Surrogate-model predictions for known or invented materials (not simulated directly):

Task: estimate the ML-DFT (r2SCAN) result for a film of Ni2B on CdSe(0001).
Answer: interface energy 1.5 J m-2

Q: What does ML-DFT (r2SCAN) give for Hf2Si on InAs(110)?
A: The interface energy is 0.6 J m-2.

Task: estimate the ML-DFT (r2SCAN) result for HfSi2 on CdTe(110).
Answer: interface energy 0.7 J m-2

Task: estimate the ML-DFT (r2SCAN) result for a film of ScAu on ZnO(0001).
Answer: interface energy -4.1 J m-2

Task: estimate the ML-DFT (r2SCAN) result for Pt3In on Cd2SeTe(110).
Answer: interface energy 0.7 J m-2

Task: estimate the ML-DFT (r2SCAN) result for a film of TiGa3 on InAs(001).
Answer: interface energy 0.9 J m-2

Task: estimate the ML-DFT (r2SCAN) result for a film of ZrGa on O-terminated diamond(001).
Answer: interface energy -4.8 J m-2

Q: What does ML-DFT (r2SCAN) give for a film of PdTe2 on β-Ga2O3(100)?
A: The interface energy is 1.2 J m-2.

Q: What does ML-DFT (r2SCAN) give for Ta2AlC on Ge(111)?
A: The interface energy is 0.6 J m-2.

Task: estimate the ML-DFT (r2SCAN) result for MoB on Si(111), with segregated Zn.
Answer: interface energy 1.4 J m-2

Task: estimate the ML-DFT (r2SCAN) result for TiIr3 on GaSb(110).
Answer: interface energy 0.8 J m-2

Task: estimate the ML-DFT (r2SCAN) result for ScSb on CdSe(10-10).
Answer: interface energy -0.6 J m-2